Estimates, from a fitted model

For each compound: ML-estimated forbidden gap [eV]; ML-estimated polycrystalline bulk modulus [GPa]; ML-estimated Debye temperature [kelvins]; ML-estimated highest phonon frequency [cm-1]; ML-estimated formation energy [eV per atom]
ZnH8WO8 | 4.42 29 310 2992 -1.33
HoZnAsO (R-3m) | 1.86 100 300 457 -2.02
Ge0.33Pb0.67Se | 0.39 47 170 111 -0.43
CsLiYb6MoO13 | 3.73 120 370 775 -3.25
SrAl4Se7 (Pc, No. 7) | 3.47 36 240 417 -1.33
SrErCuO3 | 3.36 110 330 647 -2.82
Mn(NH3)2Br2 | 4.20 22 250 2585 -0.66
CsAg5(TaS4)2 | 2.53 20 150 432 -0.70
NaInS1.58Se0.42 | 2.87 45 270 293 -1.05
HfS1.56Te0.44 | 1.11 37 210 320 -1.61
LiGa0.94Al0.06S2 | 4.02 50 360 434 -1.24
Tb1.8Dy0.2O3 | 4.72 150 390 608 -3.85
ZnGa2O3.92N0.08 (Fd-3m, No. 227) | 4.35 190 560 737 -2.14
Gd3W(BrO2)3 | 3.40 90 270 751 -2.94
ZnCd3(TeCl2)2 | 2.79 30 170 283 -1.02
Hf1.88Ti0.12N2S | 2.81 170 410 667 -1.94